ML estimates:

ML-DFT (r2SCAN) run on Ti3In5 [P4/mmm, #123] finished: plasma frequency = 2.82 eV
ML-DFT (r2SCAN) run on BaMg2PdGa [P4/mmm] finished: plasma frequency = 3.15 eV
ML-DFT (r2SCAN) run on LiPaNi3Po2S2 [Immm, #71] finished: plasma frequency = 2.13 eV
ML-DFT (r2SCAN) run on SnMg5Pt6 [Cmmm, #65] finished: plasma frequency = 6.36 eV
ML-DFT (r2SCAN) run on K2BaLa16B3C3N8 [P-62m, #189] finished: plasma frequency = 1.77 eV
ML-DFT (r2SCAN) run on Sc2Pd3Ga2 [C2/m, #12] finished: plasma frequency = 3.82 eV
ML-DFT (r2SCAN) run on Mg5ZnPd [P4/mmm] finished: plasma frequency = 6.61 eV
ML-DFT (r2SCAN) run on Ca2HoReO6 [Fm-3m, #225] finished: plasma frequency = 1.72 eV
ML-r2SCAN+rVV10 run on Ca3Te2Se4 [P-6m2, #187] finished: plasma frequency = 4.10 eV
ML-DFT (r2SCAN) run on Li3Mn3O8 [C2/c, #15] finished: plasma frequency = 0.92 eV
ML-r2SCAN+rVV10 run on SbAsP [P4/mmm, #123] finished: plasma frequency = 7.98 eV
ML-DFT (r2SCAN) run on TaTiGe2Ir2Ga2 [P-4m2, #115] finished: plasma frequency = 3.34 eV
ML-r2SCAN+rVV10 run on Y8AsTe4Se3 [R-3m, #166] finished: plasma frequency = 2.88 eV
ML-DFT (r2SCAN) run on BeCrGa2Si2Os2 [P4/mmm, #123] finished: plasma frequency = 3.11 eV
ML-DFT (r2SCAN) run on IrNbMoGa [P4mm] finished: plasma frequency = 4.70 eV
ML-DFT (r2SCAN) run on SrY2Au2 [P4/mbm, #127] finished: plasma frequency = 2.83 eV
ML-DFT (r2SCAN) run on Ba3SbO6 [P21/c, #14] finished: plasma frequency = 0.52 eV
ML-DFT (r2SCAN) run on SrAl10Sn [Pmmm, #47] finished: plasma frequency = 7.02 eV
ML-DFT (r2SCAN) run on V4In3Hg [P4/mmm, #123] finished: plasma frequency = 2.66 eV
ML-DFT (r2SCAN) run on DyZrCd4Cu2 [I4/mmm, #139] finished: plasma frequency = 4.07 eV
ML-DFT (r2SCAN) run on CuTl2As [Cmcm, #63] finished: plasma frequency = 3.27 eV
ML-DFT (r2SCAN) run on Ti4Al2Co3Os3 [P4/nmm] finished: plasma frequency = 2.79 eV
ML-DFT (r2SCAN) run on SrBiMoO6 [P-31c, #163] finished: plasma frequency = 1.43 eV
ML-DFT (r2SCAN) run on CuAu14Al [Amm2, #38] finished: plasma frequency = 6.67 eV
ML-DFT (r2SCAN) run on Ti2NbPt [P4/mmm, #123] finished: plasma frequency = 4.65 eV
ML-r2SCAN+rVV10 run on Tl2Rh2LaSe6 [C2/m, #12] finished: plasma frequency = 1.76 eV
ML-DFT (r2SCAN) run on RbNdThSc2Te5 [P4/mmm, #123] finished: plasma frequency = 3.40 eV
ML-r2SCAN, from the Fermi surface run on Mn5Hg [C2/m] finished: mean plasma frequency = 3.68 eV
ML-DFT (r2SCAN) run on TiNi3AgPd [P213, #198] finished: plasma frequency = 2.65 eV
ML-DFT (r2SCAN) run on LaY2Mg5 [Cmc21] finished: plasma frequency = 2.47 eV
ML-DFT (r2SCAN) run on Rh3Zn5 [I4/mmm, #139] finished: plasma frequency = 4.91 eV
ML-DFT (r2SCAN) run on TiNiB2 [Amm2, #38] finished: r2SCAN plasma frequency = 3.45 eV